crystal & space group & system & method & remark & result \\
\hline
CoTi3Bi2(PO4)6 & P21 & - & ML-r2SCAN+U & - & electron effective mass m* 26.7 mₑ \\
Y8ScAl7O24 & P-1 & (01-2) surface, from the bulk band edges & ML-r2SCAN meta-GGA & - & ionization potential (IP) 7.11 eV \\
CeRb$_{2}$S$_{4}$Y & P2/m, No. 10 & - & ML-r2SCAN+rVV10 & - & electron effective mass m* 0.83 mₑ \\
CsCdCl3 & Pm-3m & - & ML-r2SCAN+rVV10 & - & bulk modulus K 38.8 GPa \\
ordered ZnTe$_{0.8}$S$_{0.2}$ & R3m, No. 160 & - & ML-r2SCAN meta-GGA & - & r2SCAN-calculated ε$_{inf}$ 7.36 \\
a-SiO$_{2}$–La$_{2}$O$_{3}$–Al$_{2}$O$_{3}$ (75.8 mol% SiO$_{2}$, 13.7 mol% La$_{2}$O$_{3}$, 10.6 mol% Al$_{2}$O$_{3}$) & - & - & ML-r2SCAN meta-GGA & a learned potential made the glass & estimated band gap including tail states 4.43 eV \\
amorphous Si69Sc22La9 oxynitride with 23% N & - & - & an ML model of a learned potential & - & mass per unit volume 3.19 g/cm^3 \\
BiInS3 & P21/m & Mg on In's site & ML-r2SCAN+rVV10 with HSE06 band edges & further charges may be stable & acceptor ionization energy (−/0) 0.13 eV \\
Al$_{2}$Pd$_{5}$Pu & I4/mmm, No. 139 & (301) surface & ML-r2SCAN meta-GGA & - & γ$_{surf}$ 1.47 J/m^2 \\
Mg$_{8}$ScY$_{7}$Zn$_{8}$ & P$\bar{6}$2m, No. 189 & - & ML-GGA-PBEsol & - & bulk resistivity at room temperature 65 μΩ·cm \\
O$_{7}$Ra$_{2}$Si$_{2}$Sr & C2/c, No. 15 & - & ML-r2SCAN+U & - & formation energy from the elements -3.28 eV/atom \\
a-La$_{2}$O$_{3}$-Y$_{2}$O$_{3}$ (molar ratio 82:18) & - & - & ML-r2SCAN with HSE06's shift & a learned potential made the glass; this method failed a lab check & estimated Tauc band gap 4.92 eV \\
PdTe$_{2}$/monolayer Sb$_{2}$Te$_{3}$ junction & - & - & ML-r2SCAN+rVV10 with HSE06 band edges & this method failed a lab check & electron injection barrier 0.10 eV \\
I$_{2}$N$_{2}$O$_{2}$Tc & R$\bar{3}$, No. 148 & - & ML-r2SCAN+rVV10 & - & electron effective mass m* 4.6 mₑ \\
MgSc$_{2}$Se$_{4}$ & Fd$\bar{3}$m, No. 227 & $\mathrm{Li_{Mg}}$ defect, at the defect's most favorable μ limit & ML-r2SCAN with HSE06 band edges & further charges may be stable & ΔH$_{f}$ (E$_{F}$ = E$_{VBM}$ + E$_{g}$/2) 0.13 eV \\
β-Al0.5In0.25Ga1.25O3/β-Al0.5Ga1.5O3 on β-Al0.75Ga1.25O3(010) & - & - & an ML model of a dielectric-dependent hybrid + SOC & this method failed a lab check & E$_{v}$(first layer) - E$_{v}$(second layer) 0.07 eV \\